The (10-1) face of Ti2VS4 (space group C2/m) was studied in ML-r2SCAN+rVV10, where its workfunction equals 4.60 eV. A sulfur-on-zinc antisite defect in CsNaZnS2 (space group C2/c) was studied in ML-r2SCAN+rVV10 with HSE06 band edges (remark: further charges may be stable), where its transition level ε(+/0) measured from the VBM equals 0.75 eV. Within ML-r2SCAN+U, Mg6Ti2O9 (space group C2/m) is found to have a bulk modulus of 162 GPa. CuSbPTe (space group R-3m) was studied in ML-r2SCAN+rVV10, where its unscreened plasma frequency equals 2.96 eV. Ca2RuPt3S4 (space group Amm2) was studied in ML-r²SCAN, where its bulk modulus equals 102 GPa. The (001) face of C12H10Eu2O16 (space group P-1) (from the bulk band edges) was studied in ML-r2SCAN+rVV10, where its ionisation energy equals 6.61 eV. V(110) in contact with LaAlO3(11−20) was studied in ML-r2SCAN+rVV10 with HSE06 band edges, where its barrier height Φ_Bn equals 1.08 eV. Sb4SiC2S (space group P-6m2) was studied in ML-r²SCAN, where its modulus of elasticity in shear equals 23.1 GPa.